Machine-learning estimates, not calculations

{"compound": "Fd-3m YIr2(110) on Ima2 Ca2Ga2O5(010)", "method": "estimated r²SCAN+rVV10", "remark": "this method failed a lab check: work of separation", "work per unit area to separate the interface into two free surfaces [J m⁻²]": 2.8}
{"compound": "Im-3m W(100) on F-43m CdSe(110)", "method": "estimated r²SCAN+rVV10", "remark": "this method failed a lab check: work of separation", "work per unit area to separate the interface into two free surfaces [J m⁻²]": 2.3}
{"compound": "Pnma NaMgF3(001) on R3c LiTaO3(11-20)", "method": "estimated r²SCAN+rVV10", "work per unit area to separate the interface into two free surfaces [J m⁻²]": 2.2}
{"compound": "fcc Th(110)/cubic HfN(100)", "method": "estimated r²SCAN+rVV10", "work per unit area to separate the interface into two free surfaces [J m⁻²]": 2}